Compound & Theory & Remark & Work of separation W_sep without relaxation [J m-2] \\
\hline
crystalline HfMoC2/amorphous HfO2 interface, with 2 interfacial O atoms per nm² & ML-DFT-r2SCAN & a learned potential made the glass & 3.74 \\